# ML estimates

According to ML-r²SCAN, NH4GeBiO4 (space group R3m) has an E_f of -1.1 eV per atom. At the ML-r²SCAN level, orthorhombic Rb2KGdHF5 (space group Cmcm) shows an E_f of -3.0 eV per atom. According to ML-r²SCAN, monoclinic K8Mg3ZnI16 (space group C2) has an E_f of -1.4 eV per atom. According to ML-r²SCAN, orthorhombic ordered Ba0.5Ca0.5Zn5 (space group Pmmm) has an E_f of -0.2 eV per atom. According to ML-r²SCAN+rVV10, rhombohedral Tm6WO12 (space group R3m) has an E_f of -3.7 eV per atom. According to ML-r²SCAN+rVV10, RuIr2O7 (space group P21212) has an E_f of -1.0 eV per atom. At the ML-r²SCAN level, monoclinic MnCoSn2O6 (space group C2/c) shows an E_f of -1.7 eV per atom. At the ML-r²SCAN level, orthorhombic AgTc2O6 (space group Ama2) shows an E_f of -1.3 eV per atom. According to ML-r²SCAN, orthorhombic NdTmZn (space group Cmcm) has an E_f of -0.3 eV per atom. At the ML-r²SCAN level, triclinic Zn5Fe5GaGeSe16 (space group P1) shows an E_f of -0.5 eV per atom. At the ML-r²SCAN+rVV10 level, orthorhombic C9H7NS (space group P2_12_12_1) shows an E_f of 0.0 eV per atom. According to ML-r²SCAN, monoclinic Na5Mn10C12S6 (space group Cm) has an E_f of -0.4 eV per atom. According to ML-r²SCAN, hexagonal Ca2AsSnN3 (space group P6_3mc) has an E_f of -0.6 eV per atom. At the ML-r²SCAN level, SrOs2O6 (space group P-31m) shows an E_f of -1.7 eV per atom. At the ML-r²SCAN level, trigonal Sr2Eu4Mg2RuO12 (space group P3m1) shows an E_f of -2.9 eV per atom. At the ML-r²SCAN level, Lu6Mg5Zr4N8 (space group P63) shows an E_f of -1.4 eV per atom. According to ML-r²SCAN, orthorhombic ordered Ga0.5In0.5 (space group Cmcm) has an E_f of 0.1 eV per atom. According to ML-r²SCAN+rVV10, orthorhombic NiAsPtAu (space group Immm) has an E_f of -0.1 eV per atom. According to ML-r²SCAN, orthorhombic Ca5Hf3Ni17Ge8C2 (space group Amm2) has an E_f of -0.5 eV per atom. At the ML-r²SCAN level, tetragonal CoCu2Al7 (space group I4/mmm) shows an E_f of -0.2 eV per atom. According to ML-r²SCAN, monoclinic La3Th3Ge2Ir (space group P2_1) has an E_f of -0.7 eV per atom. At the ML-r²SCAN+rVV10 level, monoclinic Na3ErBr6 (space group P2_1/c) shows an E_f of -1.9 eV per atom. According to ML-r²SCAN, rhombohedral CrSr2O (space group R-3m) has an E_f of -1.3 eV per atom. At the ML-r²SCAN level, tetragonal ScNi2Al5 (space group I4/mmm) shows an E_f of -0.6 eV per atom.